Properties predicted by machine learning for possibly hypothetical materials (not simulated directly):

Task: estimate the ML-r2SCAN+rVV10 result for C19H21VO3 [P1, #1].
Answer: m*_DOS (electrons) 15 m_e